Estimated by a model fitted to DFT

ML-r2SCAN+rVV10 run on hexagonal WN(10-10)/wurtzite CuI(10-10) interface (remark: this method failed a lab check: work of separation) finished: work of separation per unit area = 0.69 J/m2
ML-r2SCAN+rVV10 run on orthorhombic SrSn(010)/trigonal SnSe2(0001) interface (remark: this method failed a lab check: work of separation) finished: work of separation per unit area = 1.07 J/m2